Estimates, from a fitted model

# ML-estimated Young modulus [GPa]
Mn1.5Nb1.5: 228
TiNi0.2Pt0.8W: 263
Ge3Cr2Y2: 143
NdZn6Sb6: 75
Gd5NbSi5: 142
Ti0.97Mg0.03Ga1.97: 171
CaMn3O7: 142
Zr2Cd3S7: 63
Al2Ir: 250
Ni0.4Co0.6: 214
PdSi0.984Ga0.016: 171
Ce4AgCo: 38.0
Ti0.4Al0.6N: 378
AlSCuO: 114
Tb2Ca3Cu9P7: 135
Ti6MgSiC4: 296